ZnTa2O6 in Pbcn, Li on Zn's site
functional: ML-DD-RSH-CAM
remark: further charges may be stable
(-1/0) defect level above the top of the valence band: 1.56 eV

Ba3Al3As5 in R-3c, Pt on As's site
functional: ML-r2SCAN+rVV10 with HSE06 band edges
remark: further charges may be stable
(-1/0) defect level above the top of the valence band: 0.97 eV

orthorhombic MgGaAlSnO6 in Pna21, orthorhombic, Mg on the O site
functional: ML-r2SCAN with HSE06 band edges
remark: further charges may be stable
(-1/0) defect level above the top of the valence band: 4.13 eV

Lu6WO12 in R-3, interstitial H
functional: ML-DD-RSH-CAM
remark: further charges may be stable
(-1/0) defect level above the top of the valence band: 4.95 eV